Estimated by a model fitted to DFT

compound; space group; case; theory; result
2H-MoS2; P63/mmc; Ga on Mo's site next to Sr on Mo's site; ML-HSE06 hybrid DFT; binding energy (neutral pair from neutral constituents, positive if bound) 1.29 eV
4H-CSi; -; In_C-P_Si; ML-predicted HSE06 hybrid DFT; binding energy (In_C⁺¹ + P_Si⁺¹ ⇌ (In_C–P_Si)⁺², positive if bound) 0.36 eV
sapphire (Al₂O₃); -; Ag_Al-Zn_Al; surrogate HSE06 hybrid DFT; binding energy (Ag_Al⁻² + Zn_Al⁻¹ ⇌ (Ag_Al–Zn_Al)⁻³, positive if bound) -0.82 eV
alpha-quartz O₂Si; P3₂21; B_Si-Zn_Si; ML-HSE06 hybrid DFT; binding energy (B_Si⁰ + Zn_Si⁻¹ ⇌ (B_Si–Zn_Si)⁻¹, positive if bound) 1.42 eV
m-O₂Zr; -; Cd_Zr-Va_Zr; estimated HSE06 hybrid DFT; binding energy (Cd_Zr⁻² + Va_Zr⁻² ⇌ (Cd_Zr–Va_Zr)⁻⁴, positive if bound) -0.08 eV
alpha-GaN; -; Be_Ga-Te_N; ML-estimated HSE06 hybrid DFT; binding energy (Be_Ga⁰ + Te_N⁺² ⇌ (Be_Ga–Te_N)⁺², positive if bound) 2.18 eV
cubic BN; -; Ga_B-Fᵢ; ML-estimated HSE06 hybrid DFT; binding energy (Ga_B⁰ + Fᵢ⁰ ⇌ (Ga_B–Fᵢ)⁰, positive if bound) 0.46 eV
beta-Ga2O3; C2/m; Ta on Ga's site next to interstitial H; ML-HSE06 hybrid DFT; binding energy (Ta_Ga⁺¹ + Hᵢ⁺¹ ⇌ (Ta_Ga–Hᵢ)⁺², positive if bound) -0.37 eV
InGaZnO4; P2/m; Li on Zn's site next to interstitial Na, an ordered alloy; surrogate HSE06 hybrid DFT; binding energy (Li_Zn⁰ + Naᵢ⁺¹ ⇌ (Li_Zn–Naᵢ)⁺¹, positive if bound) 0.26 eV
monoclinic HfO₂; P2₁/c; Crᵢ-Hᵢ; estimated HSE06 hybrid DFT; binding energy (Fermi level at the host's own trapped hole's level, positive if bound) -0.68 eV
beta-N₄Si₃; -; Zn_Si-Va_N; ML-estimated HSE06 hybrid DFT; binding energy (Zn_Si⁰ + Va_N⁺¹ ⇌ (Zn_Si–Va_N)⁺¹, positive if bound) 3.51 eV
zircon (O₄SiZr); -; Mg_Si-Clᵢ; estimated HSE06 hybrid DFT; binding energy (Mg_Si⁺¹ + Clᵢ⁺¹ ⇌ (Mg_Si–Clᵢ)⁺², positive if bound) 1.25 eV
hexagonal GeO₂; -; P_Ge-Ti_Ge; ML-estimated HSE06 hybrid DFT; binding energy (Fermi level at the host's own trapped hole's level, positive if bound) 0.05 eV
monoclinic HfO₄Zr; Pc; Br_O-Ti_Hf, ordered alloy phase; ML-predicted HSE06 hybrid DFT; binding energy (neutral pair from neutral constituents, positive if bound) 2.22 eV
cubic C; Fd3̄m; Pd_C-S_C; ML-predicted HSE06 hybrid DFT; binding energy (Pd_C⁰ + S_C⁺² ⇌ (Pd_C–S_C)⁺², positive if bound) 1.07 eV
alpha-Ge; -; Mg_Ge-Va_Ge; ML-estimated HSE06 hybrid DFT; binding energy (neutral pair from neutral constituents, positive if bound) 1.73 eV
wurtzite ZnO; P63mc; Ag on Zn's site next to interstitial Mn; ML-predicted HSE06 hybrid DFT; binding energy (neutral pair from neutral constituents, positive if bound) 2.17 eV
zinc-blende TeZn; -; Ga_Zn-S_Te; ML-HSE06 hybrid DFT; binding energy (EF at the VBM, positive if bound) 0.16 eV
periclase (MgO); -; Cᵢ-Nᵢ; ML-HSE06 hybrid DFT; binding energy (EF at the CBM, positive if bound) 0.13 eV
bixbyite In₂O₃; Ia3̄; Li_In-Mg_In; ML-predicted HSE06 hybrid DFT; binding energy (Li_In⁻¹ + Mg_In⁻¹ ⇌ (Li_In–Mg_In)⁻², positive if bound) 0.01 eV
zinc-blende AsGa; -; Be_Ga-Hᵢ; estimated HSE06 hybrid DFT; binding energy (EF at the VBM, positive if bound) 0.74 eV
zinc-blende GeSi; -; Al_Ge-Ge_Si, ordered alloy phase; ML-predicted HSE06 hybrid DFT; binding energy (EF at midgap, positive if bound) 0.1 eV
rutile O₂Sn; P4₂/mnm; S_O-Se_O; ML-predicted HSE06 hybrid DFT; binding energy (S_O⁰ + Se_O⁰ ⇌ (S_O–Se_O)⁰, positive if bound) 0.27 eV
alpha-OSn; P4/nmm; Ag_Sn-Si_Sn; estimated HSE06 hybrid DFT; binding energy (Ag_Sn⁻¹ + Si_Sn⁰ ⇌ (Ag_Sn–Si_Sn)⁻¹, positive if bound) 0.16 eV